Rough figures, taken from calculations and perturbed at random

crystal  space group  case  functional  remark  neutral-state association energy [eV]
monoclinic HfO2  P21/c  complex of a Ba_Hf substitution and Sc at a Hf site  approximate HSE06  the host may rearrange around Ba_Hf–Sc_Hf(0); the host may rearrange around Ba_Hf(0)  0.92